ML estimates for possibly hypothetical materials:

- ScPt<sub>3</sub>(111)/CaS(100) contact: ML-r²SCAN+rVV10 with HSE06 band edges (remark: this method failed a lab check) hole barrier 2.29 eV
- PtIn<sub>2</sub>(110)/Sm<sub>2</sub>O<sub>2</sub>Se(01-11) contact: ML-r²SCAN+rVV10 with HSE06 band edges (remark: this method failed a lab check; 4f levels left out) hole barrier 1.64 eV
- Im-3m Ta(110) on C2/m As2Te3(001): ML-r²SCAN+rVV10 with HSE06 band edges (remark: this method failed a lab check) hole barrier 0.44 eV
- Cu<sub>2</sub>GeTe<sub>3</sub>(101)/cubic C(110) contact: ML-r²SCAN+rVV10 with HSE06 band edges (remark: this method failed a lab check) hole barrier 1.37 eV
- hexagonal NbN(10-10)/GeS(100) contact: ML-r²SCAN+rVV10 with HSE06 band edges (remark: this method failed a lab check) hole barrier 0.15 eV
- P63/mmc Zr2InN(0001) on I4/mmm Ba4As2O(001): ML-r²SCAN+rVV10 with HSE06 band edges (remark: this method failed a lab check) hole barrier 1.29 eV
- Fe<sub>3</sub>Al(100)/rhombohedral InSe(0001) contact: ML-r²SCAN+rVV10 with HSE06 band edges (remark: this method failed a lab check) hole barrier 0.43 eV
- NbB<sub>2</sub>(10-11)/zinc-blende BN(110) contact: ML-r²SCAN+rVV10 with HSE06 band edges (remark: this method failed a lab check) hole barrier 2.89 eV
- body-centered cubic W(110)/YBO<sub>3</sub>(100) contact: ML-r²SCAN+rVV10 with HSE06 band edges (remark: this method failed a lab check) hole barrier 4.47 eV
- Fe(100)/MgSiAs<sub>2</sub>(101) contact: ML-r²SCAN+rVV10 with HSE06 band edges (remark: this method failed a lab check) hole barrier 0.87 eV
- TbAs(100)/monoclinic Ga<sub>2</sub>O<sub>3</sub>(100) contact: ML-r²SCAN+rVV10 with HSE06 band edges (remark: this method failed a lab check; 4f levels left out) hole barrier 3.96 eV
- NbSi<sub>2</sub>(0001)/CaPdF<sub>6</sub>(01-12) contact: ML-r²SCAN+rVV10 with HSE06 band edges (remark: this method failed a lab check) hole barrier 3.47 eV
- Pm-3m MgAu(111) on I4/mmm Zn4Sb2O(001): ML-r²SCAN+rVV10 with HSE06 band edges (remark: this method failed a lab check) hole barrier 0.27 eV
- hexagonal C(0001)/Si<sub>3</sub>Ge(110) [diamond structure (100)] contact: ML-r²SCAN+rVV10 with HSE06 band edges (remark: this method failed a lab check) hole barrier 0.31 eV
- Dy(10-10)/Cu<sub>3</sub>TaTe<sub>4</sub>(100) contact: ML-r²SCAN+rVV10 with HSE06 band edges (remark: this method failed a lab check; 4f levels left out) hole barrier 1.03 eV
- Cu(111)/cubic La<sub>2</sub>O<sub>3</sub>(110) contact: ML-r²SCAN+rVV10 with HSE06 band edges (remark: this method failed a lab check) hole barrier 2.87 eV
- ZrN(100)/ZnGa<sub>2</sub>O<sub>4</sub>(100) contact: ML-r²SCAN+rVV10 with HSE06 band edges (remark: this method failed a lab check) hole barrier 3.89 eV
- VH<sub>2</sub>(110)/MoSe<sub>2</sub>(0001) contact: ML-r²SCAN+rVV10 with HSE06 band edges (remark: this method failed a lab check) hole barrier 0.91 eV
- BaAg<sub>5</sub>(11-21)/SiO<sub>2</sub>(100) [I-42d] contact, coincidence cell 2: ML-r²SCAN+rVV10 with HSE06 band edges (remark: this method failed a lab check) hole barrier 5.11 eV
- Pm-3m Ni3Si(100) on P63/mmc BaAgP(0001): ML-r²SCAN+rVV10 with HSE06 band edges (remark: this method failed a lab check) hole barrier -0.08 eV
- Cu<sub>3</sub>Au(111)/SiC(100) [F-43m] contact: ML-r²SCAN+rVV10 with HSE06 band edges (remark: this method failed a lab check) hole barrier 1.67 eV
- P63/mmc MnAs(10-10) on Pbam PbZrO3(001): ML-r²SCAN+rVV10 with HSE06 band edges (remark: this method failed a lab check) hole barrier 2.45 eV
- Pbcn FeAl3Si2(001) on Fd-3m C(100), fit 2: ML-r²SCAN+rVV10 with HSE06 band edges (remark: this method failed a lab check) hole barrier 0.97 eV
- I41/amd Mo2N(001) on Pm-3m RbCaF3(110): ML-r²SCAN+rVV10 with HSE06 band edges (remark: this method failed a lab check) hole barrier 6.73 eV